At the ML-r2SCAN+rVV10 level, a-AsTeSe (atomic ratio As:Te:Se = 20:75:5) (remark: a learned potential made the glass) shows a mass density of 5.52 g cm⁻³.
At the ML-r2SCAN+rVV10 level, a-Al–Hf–O–N (18.5 at.% Al, 18.5 at.% Hf, 59.2 at.% O and 3.8 at.% N) (remark: a learned potential made the glass) shows a mass density of 6.91 g cm⁻³.
According to ML-r2SCAN+rVV10, a-GaGeTe (atomic ratio Ga:Ge:Te = 22:13:65) (remark: a learned potential made the glass) has a mass density of 5.36 g cm⁻³.
At the ML-r2SCAN+rVV10 level, a-Zr–Mg–O (31.3 at.% Zr, 3.1 at.% Mg and 65.6 at.% O) (remark: a learned potential made the glass) shows a mass density of 5.37 g cm⁻³.
According to ML-r2SCAN+rVV10, amorphous Ga88B12 oxynitride with 59% N (remark: a learned potential made the glass) has a mass density of 5.01 g cm⁻³.
According to ML-r2SCAN, amorphous Co81Ta16Si3 (remark: a learned potential made the glass) has a mass density of 10.80 g cm⁻³.
At the ML-r2SCAN level, FeCoB metallic glass (atomic ratio Fe:Co:B = 73:18:9) (remark: a learned potential made the glass) shows a mass density of 7.71 g cm⁻³.
According to ML-r2SCAN+rVV10, Ti4Sb metallic glass (remark: a learned potential made the glass) has a mass density of 5.16 g cm⁻³.
At the ML-r2SCAN+rVV10 level, amorphous Si94Ba6 oxynitride with 20% N (remark: a learned potential made the glass) shows a mass density of 2.65 g cm⁻³.
At the ML-r2SCAN+rVV10 level, amorphous In65Ga27Sn8 oxide (remark: a learned potential made the glass) shows a mass density of 6.49 g cm⁻³.
At the ML-r2SCAN+rVV10 level, amorphous Si61Na29Hf6P4 oxide (remark: a learned potential made the glass) shows a mass density of 2.73 g cm⁻³.
At the ML-r2SCAN level, CoNbY metallic glass (atomic ratio Co:Nb:Y = 70:16:14) (remark: a learned potential made the glass) shows a mass density of 7.83 g cm⁻³.
At the ML-r2SCAN+rVV10 level, amorphous B50Si44Ge6 oxide (remark: a learned potential made the glass) shows a mass density of 2.12 g cm⁻³.
At the ML-r2SCAN+rVV10 level, a-BiSbSe (atomic ratio Bi:Sb:Se = 60:15:25) (remark: a learned potential made the glass) shows a mass density of 7.15 g cm⁻³.
At the ML-r2SCAN level, amorphous Ca66Fe26Zn8 (remark: a learned potential made the glass) shows a mass density of 2.47 g cm⁻³.
At the ML-r2SCAN level, ZrSiB metallic glass (atomic ratio Zr:Si:B = 90:4:6) (remark: a learned potential made the glass) shows a mass density of 6.38 g cm⁻³.
At the ML-r2SCAN+rVV10 level, a-Sn–Hf–O (21 at.% Sn, 12.3 at.% Hf and 66.7 at.% O) (remark: a learned potential made the glass) shows a mass density of 7.60 g cm⁻³.
At the ML-r2SCAN+rVV10 level, a-Ge–Al–O–N (31.3 at.% Ge, 5.1 at.% Al, 50.2 at.% O and 13.4 at.% N) (remark: a learned potential made the glass) shows a mass density of 4.07 g cm⁻³.
At the ML-r2SCAN level, a-ZrBNTe (atomic ratio Zr:B:N:Te = 74:8:11:7) (remark: a learned potential made the glass) shows a mass density of 6.42 g cm⁻³.
At the ML-r2SCAN+rVV10 level, a-Sn–Al–Si–O (16.5 at.% Sn, 10.5 at.% Al, 8.1 at.% Si and 64.9 at.% O) (remark: a learned potential made the glass) shows a mass density of 4.71 g cm⁻³.
According to ML-r2SCAN+rVV10, a-Hf–La–O–N (25.8 at.% Hf, 13.9 at.% La, 35.5 at.% O and 24.7 at.% N) (remark: a learned potential made the glass) has a mass density of 8.39 g cm⁻³.
According to ML-r2SCAN+rVV10, amorphous B78Ni22 oxide (remark: a learned potential made the glass) has a mass density of 2.40 g cm⁻³.
At the ML-r2SCAN+rVV10 level, a-Hf–Zr–O–N (21.7 at.% Hf, 14.5 at.% Zr, 46.6 at.% O and 17.2 at.% N) (remark: a learned potential made the glass) shows a mass density of 8.14 g cm⁻³.
According to ML-r2SCAN+rVV10, a-Zr–Y–Al–O–N (19.9 at.% Zr, 13.8 at.% Y, 4.6 at.% Al, 49.9 at.% O and 11.7 at.% N) (remark: a learned potential made the glass) has a mass density of 5.15 g cm⁻³.
According to ML-r2SCAN+rVV10, a-Ta–Sr–O (21.4 at.% Ta, 12.6 at.% Sr and 66 at.% O) (remark: a learned potential made the glass) has a mass density of 6.75 g cm⁻³.
According to ML-r2SCAN+rVV10, amorphous Hf59Y24Ge17 oxide (remark: a learned potential made the glass) has a mass density of 7.65 g cm⁻³.
At the ML-r2SCAN+rVV10 level, a-Zr–Hf–Ba–O–N (17.6 at.% Zr, 14.7 at.% Hf, 8.6 at.% Ba, 31.4 at.% O and 27.8 at.% N) (remark: a learned potential made the glass) shows a mass density of 6.81 g cm⁻³.
According to ML-r2SCAN+rVV10, a-GaSiSb (atomic ratio Ga:Si:Sb = 13:46:41) (remark: a learned potential made the glass) has a mass density of 4.75 g cm⁻³.
At the ML-r2SCAN+rVV10 level, a-Ga–Zn–W–O (28.9 at.% Ga, 5.4 at.% Zn, 4.2 at.% W and 61.5 at.% O) (remark: a learned potential made the glass) shows a mass density of 5.46 g cm⁻³.
According to ML-r2SCAN, amorphous Co59P26Fe8Ta7 (remark: a learned potential made the glass) has a mass density of 8.74 g cm⁻³.
At the ML-r2SCAN+rVV10 level, amorphous Ge30Sb21Te31Se18 (remark: a learned potential made the glass) shows a mass density of 5.46 g cm⁻³.
At the ML-r2SCAN+rVV10 level, a-In–Sn–Zn–Ga–O (24.1 at.% In, 7.5 at.% Sn, 4.7 at.% Zn, 3.2 at.% Ga and 60.6 at.% O) (remark: a learned potential made the glass) shows a mass density of 6.62 g cm⁻³.